{"formula": "Ca4Ga4SnTe4S7", "sg": "Immm", "xc": "ML-r²SCAN+rVV10", "estimated dE_g/d ln V [eV]": 2.04}
{"formula": "β-YF3-type samarium fluoride", "xc": "ML-DFT-r2SCAN", "remark": "4f levels left out", "estimated dE_g/d ln V [eV]": -4.26}
{"formula": "CaSm2Si3O10", "sg": "P-1", "xc": "ML-DFT-r2SCAN", "remark": "4f levels left out", "estimated dE_g/d ln V [eV]": -4.73}
{"formula": "NaLi3Pt2F12", "sg": "Cm", "xc": "ML-DFT-r2SCAN", "estimated dE_g/d ln V [eV]": -0.31}
{"formula": "NaHf₂VO₆", "sg": "C2/c, monoclinic", "xc": "ML-r²SCAN+U", "estimated dE_g/d ln V [eV]": 0.42}
{"formula": "Ra₂Sr(AsO₄)₂", "sg": "P4̄2₁m, tetragonal", "xc": "ML-DFT-r2SCAN", "estimated dE_g/d ln V [eV]": -3.69}
{"formula": "BeCdSnGeP₄", "sg": "P2₁, monoclinic", "xc": "ML-DFT-r2SCAN", "estimated dE_g/d ln V [eV]": 0.03}
{"formula": "LaSO₄", "sg": "I4₁/amd, tetragonal", "xc": "ML-r²SCAN+U", "estimated dE_g/d ln V [eV]": -3.54}
{"formula": "Sn₂Bi₄Sb₆S₂O₂₇", "sg": "P1̄, triclinic", "xc": "ML-DFT-r2SCAN", "estimated dE_g/d ln V [eV]": -2.09}
{"formula": "BaSn₂SiS₄", "sg": "I222, orthorhombic", "xc": "ML-r²SCAN+rVV10", "estimated dE_g/d ln V [eV]": 4.59}
{"formula": "ZrMoO₄", "sg": "I4₁/amd, tetragonal", "xc": "ML-r²SCAN+U", "estimated dE_g/d ln V [eV]": -1.03}
{"formula": "Nb₂O₂(SeO₄)₃", "sg": "Pna2₁, orthorhombic", "xc": "ML-DFT-r2SCAN", "estimated dE_g/d ln V [eV]": -1.05}
{"formula": "Be2Si2SbAs3", "sg": "P21", "xc": "ML-r²SCAN+rVV10", "estimated dE_g/d ln V [eV]": 1.92}
{"formula": "LiSb₃O₈", "sg": "Cm, monoclinic", "xc": "ML-DFT-r2SCAN", "estimated dE_g/d ln V [eV]": -7.50}
{"formula": "HoAgSe₂", "sg": "P4̄, tetragonal", "xc": "ML-DFT-r2SCAN", "remark": "4f levels left out", "estimated dE_g/d ln V [eV]": 1.37}
{"formula": "Sn₄Zn₃F₁₄", "sg": "P6̄2m, hexagonal", "xc": "ML-DFT-r2SCAN", "estimated dE_g/d ln V [eV]": 1.85}
{"formula": "BaCa₂Mg₂CdSnS₇", "sg": "P1, triclinic", "xc": "ML-r²SCAN+rVV10", "estimated dE_g/d ln V [eV]": 3.37}
{"formula": "Ca₁₁Ga₁₄O₃₂", "sg": "C2, monoclinic", "xc": "ML-DFT-r2SCAN", "estimated dE_g/d ln V [eV]": -2.80}
{"formula": "Ba2TbPO6", "sg": "Fm-3m", "xc": "ML-DFT-r2SCAN", "remark": "4f levels left out", "estimated dE_g/d ln V [eV]": -5.95}
{"formula": "SrFe2(VO4)2(OH)2", "sg": "P-1", "xc": "ML-r²SCAN+U", "estimated dE_g/d ln V [eV]": 0.41}
{"formula": "CsBiSCl₂", "sg": "Cmcm, orthorhombic", "xc": "ML-DFT-r2SCAN", "estimated dE_g/d ln V [eV]": -0.19}
{"formula": "LuSiO₃", "sg": "Pnma, orthorhombic", "xc": "ML-r²SCAN+U", "estimated dE_g/d ln V [eV]": 0.39}
{"formula": "Pb₂MgF₆", "sg": "P1̄, triclinic", "xc": "ML-r²SCAN+U", "estimated dE_g/d ln V [eV]": 0.80}
{"formula": "Ta₂RhAlSn₂", "sg": "Pm, monoclinic", "xc": "ML-DFT-r2SCAN", "estimated dE_g/d ln V [eV]": -0.19}